| Compound | Symmetry | Theory | Formation energy [eV per atom] |
|---|---|---|---|
| rhombohedral AgLi3S8 | R-3 | ML-r2SCAN+rVV10 | -0.53 |